## Mg14GeSe16 (Cm)
ML-hybrid DFT (HSE06) results
estimated band gap: 1.54 eV

## Ba2Ca3Ga2 (C2/m), (10-1) surface
ML-RPBE results
adsorption energy of atomic hydrogen at the GGA-RPBE level: -0.53 eV

## Sr2InS2(001) surface (I4/mmm, tetragonal)
ML-DFT (r2SCAN) results
WF: 3.44 eV

## Ba4MgTa10O30 (Imm2)
ML-DFT (r2SCAN) results
electron band mass: 0.95 m₀